The numbers that follow are not calculations or measurements: all are machine-learned estimates of what the specified method would give. Some random noise has been added.

Going by ML-r²SCAN, the segregation energy (negative when the best interface site is more stable than a site inside the semiconductor) for the CoAl (CsCl type)/Si(001) interface with a single Sc interstitial (remark: an idealized interface) should be -2.79 eV.
Our ML-HSE06 estimate of the binding energy (positive if they attract) (between neutral defects) for Re on Si's site next to interstitial Zn in diamond cubic Si (Fd-3m) is about 3.3 eV.
In the case of the W(110)/tugarinovite-type WO2(111) boundary decorated with 1.4e15 Mg atoms per square centimetre (remark: not checked against measurements), the work of separation from ML-r²SCAN is 1.6 J/m2.
Question: For the complex formed by hafnium in an interstitial position and a vacant oxygen site in disilicon dinitride oxide (#36), what is the binding energy (positive if they attract) (between neutral defects) in ML-HSE06? Answer: about 2.6 eV.
